Learned estimates of DFT results for real and hypothetical materials:

BaSrTiSe4 in P21/m / ML-r2SCAN+rVV10 and r2SCAN / electron polaron binding 66 meV
Mg2Si2AsP3 in C2, no. 5 / ML-r2SCAN+rVV10 and r2SCAN / electron polaron binding 15 meV
Ni2CdSiSe3S in Cm, no. 8 / ML-r2SCAN / electron polaron binding 14 meV
Ba2SrSb2O6 in I4/mmm, no. 139 / ML-r2SCAN / electron polaron binding 100 meV
CaSnSeO6 in P312, no. 149 / ML-r2SCAN / electron polaron binding 136 meV
Mg4Sc8PbO18 in C2/c, no. 15 / ML-r2SCAN / electron polaron binding 177 meV
BaGaSeN in Pmc21 / ML-r2SCAN / electron polaron binding 39 meV
Rb4Ca3F10 in I4/mmm / ML-r2SCAN / electron polaron binding 211 meV